Learned estimates of DFT results for real and hypothetical materials (not first-principles results):

We ran ML-DFT-r2SCAN on B6Ba2O16Zn3 in P-1 (T = 300 K) and found that its lattice contribution to thermal conductivity in the isotopically pure limit is 2.2 W/m-K. We ran ML-DFT-r2SCAN on MgSnO3 in P2/c and found that its Tr(κ_L)/3 of the isotopically pure material at room temperature (BTE, r2SCAN functional) is 13 W/m-K. We ran ML-DFT-r2SCAN on AlBLi2O4 in I-4 (T = 300 K) and found that its lattice contribution to thermal conductivity in the isotopically pure limit is 27 W/m-K. We ran ML-DFT-r2SCAN on AGSe (AgGaSe2) in I-42d (T = 300 K) and found that its lattice contribution to thermal conductivity in the isotopically pure limit is 0.8 W/m-K.